Compound  Symmetry  System  Functional  Remark  Result
amorphous SiO2/HfO2 with an oxide layer of 75% C and 25% Ca  -  -  ML-r²SCAN  a learned potential made the glass; this method failed a lab check; the HfO2 is largely crystalline  shift in threshold voltage -0.742 V
Zr2Ni6Si  C2/m  -  ML-r²SCAN  -  shear modulus G 76 GPa
Bi2Si4O11  P4_2/m  -  ML-r²SCANh  -  high-frequency dielectric constant ε∞ 2.89
BaMg(CO3)2  P-1  (011) surface, from the bulk band edges  ML-r²SCAN+U  -  valence band maximum below the vacuum level 6.47 eV
ML GeS in contact with Ru(10-11)  -  -  ML-r²SCAN+rVV10 with HSE06 band edges  this method failed a lab check  n-SBH 0.79 eV
Ir2P on ZnO(0001)  -  -  ML-r²SCAN with HSE06 band edges  this method failed a lab check  n-SBH -0.43 eV
I4/mcm Co2B(211) on Fm-3m Pd(100)  -  -  ML-r²SCAN+rVV10  this method failed a lab check  work per unit area to separate the interface into two free surfaces 4.39 J/m^2
CdIn2SiAs4  I-42m  (102) slab  ML-r²SCAN+rVV10  -  surface formation energy 0.74 J/m^2
ZrSn4PtS11  P21  -  ML-HSE06  -  predicted band gap Eg 1.27 eV
a-Sb50Se50  -  -  ML-r²SCAN+D3  a learned potential made the glass  form. energy -0.14 eV per atom
Ca3Mg2Ni5Ge5  Pnma  -  ML-LDA  -  bulk modulus 97 GPa
Ca4NBr5  P2_1/m  substitutional Na on the Ca site  an ML model of the study of a defect (r²SCAN+rVV10, against HSE06's band edges)  further charges may be stable  energy of formation of the defect with the Fermi energy at the gap centre, in the growth limit that favours it 0.76 eV